crystal; functional; remark; formation energy [eV per atom]
Si0.45Al0.35La0.2O1.725 glass; ML-r2SCAN meta-GGA; a learned potential made the glass; -3.17
Al0.76Y0.14Si0.1O1.55 glass; ML-r2SCAN meta-GGA; a learned potential made the glass; -3.21
Si0.91Sc0.09OxNy glass (N/(N+O) = 0.18); ML-r2SCAN meta-GGA; a learned potential made the glass; -2.57
amorphous As12S16Se72; ML-r²SCAN+D3; a learned potential made the glass; 0.06
Si0.75La0.16Ta0.09O1.965 glass; ML-r2SCAN meta-GGA; a learned potential made the glass; -3.05
Mg0.6Si0.4OxNy glass (N/(N+O) = 0.19); ML-r2SCAN meta-GGA; a learned potential made the glass; -2.54
Ga0.87Al0.13O1.5 glass; ML-r2SCAN meta-GGA; a learned potential made the glass; -2.36
Ge18Sb7Se30Te45 glass; ML-r²SCAN+D3; a learned potential made the glass; -0.03
Ge32Se46Te22 glass; ML-r²SCAN+D3; a learned potential made the glass; -0.09
Si0.47Ta0.47Sr0.06OxNy glass (N/(N+O) = 0.06); ML-r2SCAN meta-GGA; a learned potential made the glass; -2.83
Mg0.53Al0.47O1.235 glass; ML-r2SCAN meta-GGA; a learned potential made the glass; -2.96
glassy As7Ga64Ge20Si9; ML-r²SCAN+D3; a learned potential made the glass; -0.38
La0.62Si0.38O1.69 glass; ML-r2SCAN meta-GGA; a learned potential made the glass; -3.46
As49S35Si16 glass; ML-r²SCAN+D3; a learned potential made the glass; -0.20
Sb6Se18Si7Te69 glass; ML-r²SCAN+D3; a learned potential made the glass; 0.02
amorphous Ga12Se88; ML-r²SCAN+D3; a learned potential made the glass; -0.09
Y0.67Ga0.33OxNy glass (N/(N+O) = 0.07); ML-r2SCAN meta-GGA; a learned potential made the glass; -3.03
amorphous silicon tantalum oxide (Ta/(Si+Ta) = 0.4); ML-r2SCAN meta-GGA; a learned potential made the glass; -2.92
Ga9S64Sb27 glass; ML-r²SCAN+D3; a learned potential made the glass; -0.28
amorphous Sb59Ta41 oxynitride with 39% N; ML-r2SCAN meta-GGA; a learned potential made the glass; -1.57
Te0.71La0.18Al0.11O1.855 glass; ML-r2SCAN meta-GGA; a learned potential made the glass; -1.96
As36Ga16Ge7Se41 glass; ML-r²SCAN+D3; a learned potential made the glass; -0.20
Si0.54La0.26Y0.1Al0.1O1.77 glass; ML-r2SCAN meta-GGA; a learned potential made the glass; -3.26
Sr0.67Si0.33OxNy glass (N/(N+O) = 0.3); ML-r2SCAN meta-GGA; a learned potential made the glass; -2.44
As43S57 glass; ML-r²SCAN+D3; a learned potential made the glass; -0.05
Si0.86Sr0.14OxNy glass (N/(N+O) = 0.09); ML-r2SCAN meta-GGA; a learned potential made the glass; -2.77
amorphous Sr51As49 oxide; ML-r2SCAN meta-GGA; a learned potential made the glass; -2.55
Ga16Ge21S15Si26Te22 glass; ML-r²SCAN+D3; a learned potential made the glass; -0.13
Al0.57Si0.29Sc0.14O1.645 glass; ML-r2SCAN meta-GGA; a learned potential made the glass; -3.13
amorphous Ge27Sb8Te65; ML-r²SCAN+D3; a learned potential made the glass; 0.05
Y0.46Si0.38Ta0.16OxNy glass (N/(N+O) = 0.25); ML-r2SCAN meta-GGA; a learned potential made the glass; -2.83
Si0.48Y0.37Sc0.15OxNy glass (N/(N+O) = 0.27); ML-r2SCAN meta-GGA; a learned potential made the glass; -2.83